# A fitted model's guesses for known or invented materials

Calculations on CaCo2FeC (P4/mmm) with ML-r²SCAN yield an elastic constant (C33) of 239 GPa.
Calculations on Sr2Hf3O8 (P2_1/c) with ML-r2SCAN + spin-orbit coupling yield a r2SCAN gap with the coupling of 4.81 eV.
With ML-HSE06 + spin-orbit coupling, we obtain for an In0.625Al0.375As0.875Sb0.125/Al0.75Ga0.25As0.75Sb0.25 heterostructure, pseudomorphic on GaSb(001) an estimated second layer's gap of 1.00 eV.
With ML-r²SCAN, we obtain for KY2Zr3N6 (I-42m) a colour CIELAB (L*) of 51.3.